Within ML-r2SCAN+rVV10, double-layer PbP₂S₆ (remark: this method failed a lab check) is found to have an energy per unit area required to separate the layers of 0.232 J m-2.
Within ML-r2SCAN+rVV10, bilayer PdBr2 (remark: this method failed a lab check) is found to have an energy per unit area required to separate the layers of 0.262 J m-2.
double-layer TcP₂ was studied in ML-r2SCAN+rVV10 (remark: this method failed a lab check), where its energy per unit area required to separate the layers equals 0.455 J m-2.
double-layer NbTiTe₆ was studied in ML-r2SCAN+rVV10 (remark: this method failed a lab check), where its energy per unit area required to separate the layers equals 0.364 J m-2.
double-layer Ta₂Se₃ was studied in ML-r2SCAN+rVV10 (remark: this method failed a lab check), where its energy per unit area required to separate the layers equals 0.356 J m-2.
Within ML-r2SCAN+rVV10, bilayer GaSnTe (remark: this method failed a lab check) is found to have an energy per unit area required to separate the layers of 0.243 J m-2.
Within ML-r2SCAN+rVV10, double-layer SnTe (remark: this method failed a lab check) is found to have an energy per unit area required to separate the layers of 0.387 J m-2.
double-layer Pd₂AlSe₃ was studied in ML-r2SCAN+rVV10 (remark: this method failed a lab check), where its energy per unit area required to separate the layers equals 0.427 J m-2.